compound	symmetry	case	theory	remark	result
Tc$_{2}$Zr$_{4}$N	Fd$\bar{3}$m	Tc and Zr on each other's sites, charge: 0	ML-DFT (r2SCAN)	-	defect formation energy E$_{form}$ of a closely spaced antisite pair 2.20 eV
amorphous Ga11S5Se45Te39	-	-	ML-r²SCAN with HSE06's shift	a learned potential made the glass; this method failed a lab check	estimated Tauc bandgap E$_{g}$ 0.76 eV
amorphous Fe87N13 oxide	-	-	ML-DFT (r2SCAN)	a learned potential made the glass	static relative permittivity ε$_{r}$ 15.6
Pt$_{3}$Ca$_{3}$Sb$_{2}$B	P$\bar{6}$2m	-	ML-DFT (r2SCAN)	-	bulk modulus B 90 GPa
Hf$_{3}$AcGe$_{5}$C$_{2}$	P$\bar{3}$m1	(0001) face	ML-DFT (PBEsol)	-	workfunction 3.20 eV
junction between InAsP (P content 50%) and InAlSb (In content 6.25%), (001) orientation, at the in-plane lattice constant of Al$_{0.625}$Ga$_{0.375}$Sb	-	-	ML-HSE06+SOC	this method failed a lab check	conduction-band edge of In$_{0.0625}$Al$_{0.9375}$Sb above that of InAs$_{0.5}$P$_{0.5}$ 1.23 eV
Mg$_{6}$Sr$_{4}$F$_{19}$	I23	-	ML-DFT (r2SCAN)	-	intraband plasma frequency 1.50 eV
junction between β-Al$_{0.5}$In$_{0.25}$Ga$_{1.25}$O$_{3}$ and β-(In$_{0.25}$Ga$_{0.75}$)$_{2}$O$_{3}$, ($\bar{2}$01) orientation, at the in-plane lattice constant of β-Ga$_{2}$O$_{3}$	-	-	an ML model of a dielectric-dependent hybrid+SOC	this method failed a lab check	valence-band edge of β-Al$_{0.5}$In$_{0.25}$Ga$_{1.25}$O$_{3}$ above that of β-In$_{0.5}$Ga$_{1.5}$O$_{3}$ -0.17 eV